Values estimated by a neural network for materials that may not exist (not calculations)

NbPO4 [I41md]; ML-PBEsol+U; ionic part of the relative permittivity 9.6